Q: What does ML-r2SCAN+rVV10 give for monolayer antimonene on Ir(111)?
A: The work per unit area to rigidly separate the interface is 1.92 J/m².

Task: estimate the ML-r2SCAN+rVV10 with HSE06 band edges result for Ga(010) on AlF3(11−20) (rhombohedral trifluoride structure).
Answer: n-type barrier height 2.17 eV